Ba3Sb2S7 (space group C2/c) was studied in ML-r2SCAN+rVV10, where its stiffness coefficient c12 equals 20 GPa. CaBe2(AsO4)2 (space group I41/a) was studied in ML-DFT (r2SCAN), where its stiffness coefficient c12 equals 83 GPa. barium ruthenium antimonide (BaRu₂Sb₂) (space group I4/mmm, #139) was studied in ML-DFT (r2SCAN), where its stiffness coefficient c12 equals 56 GPa. Within ML-DFT (r2SCAN), bismuth scandium titanium oxide (Bi₃ScTi₃O₁₂) (space group Pc, #7) is found to have a stiffness coefficient c12 of 63 GPa. Within ML-r2SCAN+rVV10, strontium tin lanthanum selenide (SrSnLa₂Se₄) (space group Pnma, #62) is found to have a stiffness coefficient c12 of 33 GPa. Within ML-DFT (r2SCAN), Sr₃Sc₂O₅Te (space group P4/mmm, #123) is found to have a stiffness coefficient c12 of 79 GPa. Within ML-r2SCAN+U, strontium lead nickel oxide (Sr₃PbNiO₆) (space group R3̄c, #167) is found to have a stiffness coefficient c12 of 73 GPa. Within ML-DFT (r2SCAN), TaVNi8Te (space group Fdd2) is found to have a stiffness coefficient c12 of 139 GPa. intermetallic Pd₃Zr₈ (space group C2/m, #12) was studied in ML-DFT (r2SCAN), where its stiffness coefficient c12 equals 93 GPa. Within ML-DFT (r2SCAN), Be₂GaPN₄ (space group R3̄, #148) is found to have a stiffness coefficient c12 of 132 GPa. Within ML-DFT (r2SCAN), intermetallic Sc₃Au₂In₃ (space group P6̄2m, #189) is found to have a stiffness coefficient c12 of 66 GPa. Pd2YGa2 (space group P4/mbm) was studied in ML-r2SCAN+rVV10, where its stiffness coefficient c12 equals 101 GPa. Within ML-r2SCAN+rVV10, gallium bismuth phosphide (Ga₂BiP) (space group I4̄2d, #122) is found to have a stiffness coefficient c12 of 43 GPa. thallium tantalum sulfide (Tl₃TaS₄) (space group I4̄3m, #217) was studied in ML-DFT (r2SCAN), where its stiffness coefficient c12 equals 15 GPa. Within ML-DFT (r2SCAN), rubidium manganese rhenium oxide (Rb₂Mn₂Re₂O₇) (space group P3̄, #147) is found to have a stiffness coefficient c12 of 48 GPa. anti-PbCl2-type dicesium selenide was studied in ML-DFT (r2SCAN), where its stiffness coefficient c12 equals 10 GPa.